Machine-learning estimates, not calculations

With ML-HSE06, we obtain for a complex of a selenium atom occupying a nitrogen site and interstitial beryllium in wurtzite AlN (P63mc) a binding energy for all-neutral constituents of 0.61 eV.
With ML-HSE06, we obtain for Be on Hf's site next to Lu on Hf's site in monoclinic HfO2 (remark: shallow levels aren't counted) an energy of the +1/0 transition below the conduction band bottom of 5.08 eV.
Calculations on B at a site normally held by C in the first coordination shell of the Nb_Si substitutional defect in 4H-SiC (P63mc) with ML-predicted HSE06 yield a reaction energy gain for B_C(-1) + Nb_Si(+1) → B_C–Nb_Si(0) of 1.03 eV.
Calculations on the first-neighbour pair formed by Sr occupying one Al site and interstitial H in α-Al2O3 with estimated HSE06 yield a fixed-charge binding energy for Sr_Al(-1) + H_i(+1) → Sr_Al–H_i(0) of 0.97 eV.
With ML-HSE06, we obtain for the F-on-N substitution paired with C at a site normally held by Ga at nearest-neighbour distance in wurtzite GaN a binding energy (positive if they attract) (C_Ga(+1) + F_N(+2) → C_Ga–F_N(+3)) of 0.68 eV.
Calculations on Li on Ga's site next to interstitial Ga in β-Ga2O3 with ML-HSE06 yield a binding energy (attraction positive) for Li_Ga(0) + Ga_i(+3) → Li_Ga–Ga_i(+3) of 2.19 eV.
Calculations on the C_O substitutional defect immediately neighbouring Cu occupying one Zn site in wurtzite ZnO with ML-estimated HSE06 yield an energy gain upon C_O(+3) + Cu_Zn(0) → C_O–Cu_Zn(+3) of 1.47 eV.
With surrogate HSE06, we obtain for Cu on Mo's site next to Sr on Mo's site in 2H-MoS2 (P63/mmc) a binding energy (positive if they attract) (Cu_Mo(-1) + Sr_Mo(0) → Cu_Mo–Sr_Mo(-1)) of 1.44 eV.
With ML-predicted HSE06, we obtain for a nearest-neighbor pair of a C_Zr substitution and B at a Hf site in HfZrO4 (Pc) (an ordered alloy) (remark: shallow levels aren't counted) a transition level above valence band (+1/0) of 1.18 eV.
With surrogate HSE06, we obtain for a complex of a lanthanum atom occupying a gallium site and a fluorine interstitial in zinc-blende GaSb a binding energy (positive if they attract) (La_Ga(0) + F_i(+1) → La_Ga–F_i(+1)) of 0.34 eV.
With ML-estimated HSE06, we obtain for a complex of a Ba_Si substitution and C replacing a N atom in beta-Si3N4 (P63/m) (remark: shallow levels aren't counted) a transition level above valence band (+2/+1) of 0.71 eV.
Calculations on B on Si's site next to Ga on Si's site in diamond cubic Si with estimated HSE06 yield an equilibrium binding energy at the valence band's top of 0.2 eV.
Calculations on Na occupying one Zr site with In substituting for Zr as its nearest neighbour in monoclinic ZrO2 (P21/c) with surrogate HSE06 yield a complex binding energy for total charge 0 of 0.67 eV.
Calculations on migration of interstitial germanium in ZnTe (F-43m) (zinc-blende, charge -2) with estimated r2SCAN yield an energy barrier for diffusion (excluding formation) of 0.85 eV.
Calculations on the V_O-H_i complex in α-quartz SiO2 with estimated HSE06 (remark: shallow levels aren't counted) yield an energy of the 0/-1 transition above the valence band top of 5.58 eV.